# Estimates from a network trained on simulations for materials that may not exist (not simulated directly)

Within ML-r2SCAN, tetragonal MnPtSc2 (P4/mmm) is found to have a Drude plasma energy ħΩ_p of 4.72 eV.